According to ML-r2SCAN meta-GGA, the (010) surface of Ca3CdO4 (space group Pmn21) (from the bulk band edges) has an E_vac − E_VBM of 4.62 eV.

According to ML-HSE06 hybrid DFT, the (01-1) surface of RbLaCuO3 (space group P-1) (from the bulk band edges) has an E_vac − E_VBM of 4.20 eV.

According to ML-HSE06 hybrid DFT, SO3(100) surface (space group P2_12_12_1) (from the bulk band edges) has an E_vac − E_VBM of 10.87 eV.

According to ML-r2SCAN meta-GGA, the (001) surface of RbBH4 (space group P42/nmc) (from the bulk band edges) has an E_vac − E_VBM of 6.79 eV.

At the ML-r2SCAN+rVV10 level, Cs2Se5(100) surface (space group P2_12_12_1) (from the bulk band edges) shows an E_vac − E_VBM of 4.45 eV.

At the ML-HSE06 hybrid DFT level, half-Heusler YNiSb(110) surface (from the bulk band edges) shows an E_vac − E_VBM of 3.71 eV.

At the ML-HSE06 hybrid DFT level, Na2Si2O5(100) surface (space group I4/m) (from the bulk band edges) shows an E_vac − E_VBM of 7.16 eV.

At the ML-HSE06 hybrid DFT level, Sr2Co(VO4)2(001) surface (space group P2_1/c) (from the bulk band edges) shows an E_vac − E_VBM of 6.29 eV.

At the ML-HSE06 hybrid DFT level, Al2SiTe(211) surface (space group I-42d) (from the bulk band edges) shows an E_vac − E_VBM of 5.30 eV.

At the ML-r2SCAN meta-GGA level, C13H9ClF5N(010) surface (space group Pc) (from the bulk band edges) shows an E_vac − E_VBM of 6.13 eV.

According to ML-r2SCAN+U, NiZrSnO6(101) surface (space group P2_12_12) (from the bulk band edges) has an E_vac − E_VBM of 7.25 eV.

According to ML-r2SCAN meta-GGA, the (100) surface of Sr24HfGe7O40 (space group Imm2) (from the bulk band edges) has an E_vac − E_VBM of 4.12 eV.